# Approximate values from a learned model for materials that may not exist

crystal, method, remark, work of interfacial separation [J m-2]
P-31m PbSb2O6(10-11) on Pm-3m TiIr3(100), ML-r²SCAN+rVV10, this method failed a lab check, 2.96
P4/mmm NbIr(110) on Fm-3m Pt(111), ML-r²SCAN+rVV10, this method failed a lab check, 5.54
monoclinic HfZrO4(001) [ferroelectric hafnia (100)] with a tetragonal SrGa4(101) overlayer, ML-r²SCAN+rVV10, this method failed a lab check, 1.03
hexagonal Ba4Ta2O9(0001) with a fcc Ag(110) overlayer, ML-r²SCAN+rVV10, this method failed a lab check, 0.58
cubic RbAu(110) with a cubic ZrN(100) overlayer, ML-r²SCAN+rVV10, this method failed a lab check, 0.92
"cubic Si(111) with a D03 LaMg3(100) overlayer, lattice match 3", ML-r²SCAN+rVV10, this method failed a lab check, 2.45
Pnma YScO3(001) on I4/mcm SrS2(112), ML-r²SCAN+rVV10, this method failed a lab check, 1.31
tetragonal BaTiO3(210) with a body-centered tetragonal In(101) overlayer, ML-r²SCAN+rVV10, this method failed a lab check, 0.82
"cubic C(111) with a L10 NbIr(101) overlayer, lattice match 4", ML-r²SCAN+rVV10, this method failed a lab check, 6.02
perovskite Ti3AlC(100) with a tetragonal Ta2Se(001) overlayer, ML-r²SCAN+rVV10, this method failed a lab check, 1.29
"cubic Ge(111) with a tetragonal LaOF(101) overlayer, lattice match 2", ML-r²SCAN+rVV10, this method failed a lab check, 0.95
"monoclinic SrGeO3(11-1) with a rhombohedral KPrO2(0001) overlayer, lattice match 2", ML-r²SCAN+rVV10, this method failed a lab check, 0.41
monoclinic Ni3Sn4(001) with a tetragonal Zr2Ni(110) overlayer, ML-r²SCAN+rVV10, this method failed a lab check, 3.44
perovskite GdScO3(100) with a β-NaN3(01-12) overlayer, ML-r²SCAN+rVV10, this method failed a lab check, 0.86
Fm-3m GeTe(110) on R-3c AlF3(0001), ML-r²SCAN+rVV10, this method failed a lab check, 0.38
cubic GaAs(100) with an orthorhombic NbB(010) overlayer, ML-r²SCAN+rVV10, this method failed a lab check, 3.44